These calculated values have been blurred a little, so none is exact

At the approximate HSE06 level, a vacant Al site beside La replacing an Al atom in α-Al2O3 (remark: La_Al–v_Al(-3) may not be converged; La_Al–v_Al can rearrange into a lower defect) shows a -1/-3 transition level relative to the CBM (downward) of 4.98 eV.

According to approximate HSE06, a nearest-neighbor pair of a Ta atom occupying a Hf site and substitutional Al on the Hf sublattice in HfZrO4 (Pc) (an ordered alloy) (remark: the host may rearrange around Al_Hf–Ta_Hf(+2)) has a +2/+1 thermodynamic level below the CBM of 4.86 eV.